Na4NH in I41/a, #88 / ML-DFT-HSE06 / electronic part of the relative permittivity (εel): 3.9
largely disordered CaZr on amorphous Al2O3 / ML-DFT-r2SCAN (remark: a learned potential made the glass) / unrelaxed work of adhesion: 3.8 J m-2
Rb2KP in F-43m / ML-DFT-r2SCAN / effective mass of electrons: 0.20 mₑ
Bi4AgSr2Li3 in P-4m2, #115 / ML-r²SCAN+rVV10 / rigidity modulus: 20 GPa
Pb(111)–1L PtTe2 interface / ML-r²SCAN+rVV10 / rigid work of separation: 0.5 J m-2
Bi(0001)–1L ZrS2 interface / ML-r²SCAN+rVV10 / rigid work of separation: 0.3 J m-2
TlTeAsPt2Se5 in Pbam, #55, at 300 kelvin / ML-DFT-r2SCAN / lattice thermal conductivity without isotope scattering: 0.9 W/(m·K)
SnSbSeOF in C2/m / ML-HSE06+D3 / electronic part of the relative permittivity (εel): 7.3
Pd2PtSi7 in I4/mmm, (112) surface / ML-DFT-r2SCAN / E_surf: 0.7 J m-2
hexagonal indium monophosphide (InP) in P63mc, #186, In-site Nd / ML-DD-RSH-CAM (remark: further charges may be stable; 4f levels left out) / E(+/0) - E_VBM: 0.0 eV
LaIn3B4O12 in R32, #155 / ML-rev-vdW-DF2 / formation energy: -2.4 eV atom⁻¹
amorphous Sn-Ga-Ge-O (cation ratio Sn:Ga:Ge = 63:19:18) / ML-r²SCAN+rVV10 (remark: a learned potential made the glass) / elastic modulus: 118 GPa
MgAg2SiO4 in P2/c, #13 / ML-DFT-r2SCAN / bulk modulus B0: 134 GPa
SnZr9O20 in P2, #3 / ML-DFT-r2SCAN / electronic part of the relative permittivity (εel): 4.8
Tl(0001) on a Ti-terminated CaTiO3(010) (orthorhombic perovskite type) substrate / ML-r²SCAN+rVV10 with HSE06 band edges / electron Schottky barrier: 0.3 eV
BiTlP2Se6 in P21/c, #14 / ML-DFT-r2SCAN / rigidity modulus: 9 GPa
Sr3ZnHf4O12 in P-62m / ML-DFT-r2SCAN / εs: 29
GaHfGe in Cmcm, #63, (010) surface / ML-RPBE / DFT-RPBE adsorption energy E_ads of N: -0.1 eV
Ni(111)–1L GeS interface / ML-r²SCAN+rVV10 / rigid work of separation: 2.1 J m-2
Pt2AgCa2 in C2/m, #12 / ML-DFT-r2SCAN / free-carrier plasma frequency: 3.7 eV
Ni3As2O6 in Pbam, #55, (121) surface / ML-DFT-r2SCAN / IP: 5.5 eV
Eu2MgTaO6 in P63mc / ML-DFT-r2SCAN / bulk modulus B0: 142 GPa
Pnma SrHfO3(010) on Ibam SiS2(010) / ML-r²SCAN+rVV10 with HSE06 band edges / valence band offset of SrHfO3 with respect to SiS2: 0.9 eV
WMgPbCaO6 in P21, #4 / ML-r²SCAN+rVV10 / effective hole mass: 2.5 mₑ